crystal	symmetry	system	theory	result
K7LaU7Nb10O48	Pnma	at 300 K	ML-r²SCAN	lattice thermal conductivity without isotope scattering 1.96 W/m·K
Nb2O6Sr	C2221	T = 300 K	ML-r²SCAN	lattice thermal conductivity without isotope scattering 2.56 W/m·K
Co2CS3O2	Cm	at 300 K	ML-r2SCAN+U	lattice thermal conductivity without isotope scattering 3.23 W/m·K
Na3La2YS6	C2/m	at 300 K	ML-r²SCAN	lattice thermal conductivity without isotope scattering 2.22 W/m·K
CaGaKMo2O8	P-1	T = 300 K	ML-r²SCAN	lattice thermal conductivity without isotope scattering 1.69 W/m·K
zincblende PoZn	-	-	ML-r²SCAN	direction-averaged phonon thermal conductivity of the isotopically pure crystal at 300 K from the Boltzmann transport equation with r2SCAN 10.7 W/m·K
O6SeY2	P212121	T = 300 K	ML-r²SCAN	lattice thermal conductivity without isotope scattering 4.3 W/m·K
MgVCdGaO6	Cmc21	at 300 K	ML-r²SCAN	lattice thermal conductivity without isotope scattering 2.75 W/m·K
Hg7Mg2Te9	P42/n	-	ML-r2SCAN+rVV10	direction-averaged phonon thermal conductivity of the isotopically pure crystal at 300 K from the Boltzmann transport equation with r2SCAN 0.32 W/m·K
alpha-BN6P3	-	-	ML-r2SCAN+rVV10	direction-averaged phonon thermal conductivity of the isotopically pure crystal at 300 K from the Boltzmann transport equation with r2SCAN 41 W/m·K
Ac2CO5	Cmcm	T = 300 K	ML-r²SCAN	lattice thermal conductivity without isotope scattering 2.10 W/m·K
Mg2Hf3O8	C2/m	-	ML-r²SCAN	direction-averaged phonon thermal conductivity of the isotopically pure crystal at 300 K from the Boltzmann transport equation with r2SCAN 7.4 W/m·K
MnO8W2Y	P-1	temperature: 300	ML-r²SCAN	direction-averaged phonon thermal conductivity of the isotopically pure crystal at 300 K from the Boltzmann transport equation with r2SCAN 3.11 W/m·K
Zr7NbO16	P1	at 300 K	ML-r²SCAN	lattice thermal conductivity without isotope scattering 6.4 W/m·K
Ag2O	P43212	temperature: 300	ML-r²SCAN	direction-averaged phonon thermal conductivity of the isotopically pure crystal at 300 K from the Boltzmann transport equation with r2SCAN 1.65 W/m·K
BeNa6S4	P63mc	T = 300 K	ML-r²SCAN	lattice thermal conductivity without isotope scattering 1.76 W/m·K
AgCd2AlSe4	I-42m	-	ML-r²SCAN	direction-averaged phonon thermal conductivity of the isotopically pure crystal at 300 K from the Boltzmann transport equation with r2SCAN 1.63 W/m·K
AgGeInS4	I-4	T = 300 K	ML-r²SCAN	lattice thermal conductivity without isotope scattering 2.06 W/m·K
Al16O32PbZn7	P-43m	-	ML-r²SCAN	direction-averaged phonon thermal conductivity of the isotopically pure crystal at 300 K from the Boltzmann transport equation with r2SCAN 10.7 W/m·K
AsGa7Se20	Cm	T = 300 K	ML-r2SCAN+rVV10	lattice thermal conductivity without isotope scattering 1.46 W/m·K
Br4PbRb2	Pbam	T = 300 K	ML-r2SCAN+rVV10	lattice thermal conductivity without isotope scattering 0.53 W/m·K
In4MnO8Zn	P-1	T = 300 K	ML-r2SCAN+U	lattice thermal conductivity without isotope scattering 9.8 W/m·K
Al7GaSSe7	P63/mmc	-	ML-r2SCAN+rVV10	direction-averaged phonon thermal conductivity of the isotopically pure crystal at 300 K from the Boltzmann transport equation with r2SCAN 10.3 W/m·K
ErO9Ru3	R-3m	T = 300 K	ML-r²SCAN	lattice thermal conductivity without isotope scattering 5.9 W/m·K
BScSe3Sr	Cmcm	T = 300 K	ML-r²SCAN	lattice thermal conductivity without isotope scattering 2.12 W/m·K
Gd5O12Y3	C2	T = 300 K	ML-r²SCAN	lattice thermal conductivity without isotope scattering 10.5 W/m·K
CdS3Sr2	P-3m1	T = 300 K	ML-r²SCAN	lattice thermal conductivity without isotope scattering 2.15 W/m·K
CrF5Sr	P212121	T = 300 K	ML-r2SCAN+U	lattice thermal conductivity without isotope scattering 1.22 W/m·K
Mg4P3Rb	P4/mmm	-	ML-r2SCAN+rVV10	direction-averaged phonon thermal conductivity of the isotopically pure crystal at 300 K from the Boltzmann transport equation with r2SCAN 3.3 W/m·K
CsCa4P3	P4/mmm	-	ML-r2SCAN+rVV10	direction-averaged phonon thermal conductivity of the isotopically pure crystal at 300 K from the Boltzmann transport equation with r2SCAN 2.25 W/m·K
Be2MnO3	Pna21	T = 300 K	ML-r2SCAN+U	lattice thermal conductivity without isotope scattering 22.3 W/m·K
KRbSe	Cmcm	-	ML-r2SCAN+rVV10	direction-averaged phonon thermal conductivity of the isotopically pure crystal at 300 K from the Boltzmann transport equation with r2SCAN 1.26 W/m·K